Machine-learning estimates, not calculations

{"formula": "monoclinic HfO2", "sg": "P21/c", "case": "C occupying one O site paired with a single As atom replacing Hf at nearest-neighbour distance", "xc": "estimated HSE06", "binding energy (Fermi level at the host's own trapped hole's level) [eV]": -0.74}